Estimates, from a fitted model

For each compound: ML-estimated fundamental band gap [eV]; ML-estimated mean atomic volume [Å³]; ML-estimated high-frequency relative permittivity; ML-estimated heat conductivity [W/(m K)]
La2Te0.75O2.25 (space group P-3m1) is 2.81, 20.8, 5.8, 4.0
Tl3BS4 is 1.80, 24.0, 7.1, 0.53
Y0.6Gd2.4Sc2Ga3O12 is 5.15, 12.65, 3.85, 3.1
BaClInO2 (space group No. 63) is 3.61, 18.63, 3.71, 2.9
AgAlSiO4 is 4.51, 13.52, 2.65, 2.0
Ba1.95Sr0.05SiSe4 is 2.97, 29.8, 5.3, 0.74
Fe0.8Co0.2Te is 0.56, 21.5, 14.3, 2.3
BPSe4 is 2.18, 24.7, 5.8, 3.8
Zn1.6Be1.4Sb2 is 0.54, 20.7, 15.4, 4.9
Ti0.92Hf0.08O2 is 3.16, 10.81, 6.0, 4.3
LiSi3 is 0.86, 17.85, 14.2, 9
BaNiO5Sc2 is 2.31, 12.59, 4.32, 3.2
Na3Ir0.25W0.75BrO4 is 2.97, 17.20, 2.76, 1.4
Ni0.81Fe0.19O is 3.51, 9.37, 5.2, 13
Mg2Al2Se3S2 is 3.41, 22.0, 5.2, 3.3
Rb2BaGeSe4 is 2.72, 32.8, 4.46, 0.77